* tetragonal La5Pt2Ag (No. 140): ML-r2SCAN meta-GGA unscreened plasma frequency 2.25 eV
* CaV2SbAu4 (I4/mmm): ML-r²SCAN+rVV10 unscreened plasma frequency 3.12 eV
* Y3Sc2FeSi3N (Cmcm): ML-r2SCAN meta-GGA unscreened plasma frequency 1.47 eV
* orthorhombic La15Sc13Nb2Al16 (No. 35): ML-r2SCAN meta-GGA unscreened plasma frequency 1.43 eV
* Ca7Al2NiSnN8 (R3m): ML-r2SCAN meta-GGA unscreened plasma frequency 0.93 eV
* Ag9Zn2Al (P4/mmm): ML-r2SCAN meta-GGA unscreened plasma frequency 7.89 eV
* orthorhombic La11Pd4Al9 (No. 65): ML-r2SCAN meta-GGA unscreened plasma frequency 2.34 eV
* rhombohedral CaAu4InAg2 (No. 166): ML-r2SCAN meta-GGA unscreened plasma frequency 6.04 eV
* orthorhombic Ti6Nb5AlVSb3 (No. 47): ML-r2SCAN meta-GGA unscreened plasma frequency 2.38 eV
* BiRuS (P213): ML-r2SCAN meta-GGA unscreened plasma frequency 2.18 eV
* La2Ir2Ge (P63/mmc): ML-r²SCAN+rVV10 unscreened plasma frequency 3.20 eV
* orthorhombic ZnCo6Sn7SbAs9 (No. 24): ML-r²SCAN+rVV10 unscreened plasma frequency 1.57 eV